Formula; Symmetry; Method; Result
Ba1 F1 Sb1 Se2; #129; ML-r²SCAN; hole effective mass 0.153 m_e
Mn1 O6 Sb1 Sr2; #45; ML-r2SCAN+U; hole effective mass 1.10 m_e
NiSi(PO4)2; P21/m; ML-r2SCAN+U; hole effective mass 7.6 m_e
Rb3 S2 Se4 Y3; #63; ML-r²SCAN; hole effective mass 0.86 m_e
K2NaAlP2 (potassium sodium aluminum phosphide); #72; ML-r2SCAN+rVV10; hole effective mass 1.65 m_e
RbBiO3 (rubidium bismuth oxide); #12; ML-r2SCAN+rVV10, averaged at 300 K; average hole effective mass 8.6 m_e
Cs1 Li1 N2 O6; #15; ML-r²SCAN; hole effective mass 15.0 m_e
Ba3 H3 Mg2 O16 Sc3 Zn8; #154; ML-r²SCAN; hole effective mass 3.5 m_e